Estimates, from a fitted model

# ML-estimated energy of formation [eV/atom]; ML-estimated shear modulus [GPa]; ML-estimated Debye temperature [K]; ML-estimated room-temperature thermal conductivity [W/(m K)]; ML-estimated melting temperature [K]
Te₀.₀₆PbS₀.₉₄: -0.49 28 191 1.35 1307
TaBr4: -1.0 9 127 1.07 688
TeCr₂S₄: -0.64 31 292 2.34 1194
EuCrN₃: -0.9 74 443 8.5 1644
Ge₄Bi₂Se₇: -0.36 18 186 0.83 886
La₂Mg₅ZnGeO₁₁: -3.0 74 534 2.39 1877
Sr₀.₄Ca₁.₆MgN₂: -1.0 53 496 2.97 1566
Sr₂ZnO₃: -2.7 52 405 2.46 1802
RhSr2: -0.20 13 166 19.8 993
BSF: -1.6 6.7 222 5.6 434
Ba3(TaO4)2: -3.3 30 265 1.88 1973
Mo0.47Pt2.53: -0.15 90 269 18.1 1767
NCl₃: 0.09 4.4 160 1.58 192
BaSO₃: -2.5 25 295 2.42 1314
Al4O: -0.8 46 504 26.4 1118
Eu2Mg: -0.15 11 152 5.4 910
Eu₂₃Zr₆ (Fm3̄m, No. 225): -0.05 11 132 3.32 1048
Gd₃Pt₄: -1.1 40 202 7.5 1878
Rb₃(B₁₂H₁₂)Br: -0.47 13 324 1.77 924
RbAlFe3F13: -2.9 30 382 2.51 958
P3Rh2: -0.66 100 483 13.4 1571
LuSc2FeO6: -3.3 80 523 4.52 2089
Co₆Hg₂: 0.15 45 257 26.4 1217
BaP₂SO₆: -2.5 22 317 1.63 1057
TeBr₄: -0.39 5.6 113 0.54 451
Gd₂IrO₅: -2.7 60 344 3.55 2074
AlO: -2.8 66 656 22.5 1923
TiS2O8: -1.9 35 448 3.03 839
Co1.2Mn1.8N1.95: -0.31 77 468 11.8 1536
TbYO₃: -3.9 74 446 3.12 2466
Ba3Sb: -0.75 11 135 1.77 1253
HfAl0.53Zn2.47: -0.35 62 324 29.0 1431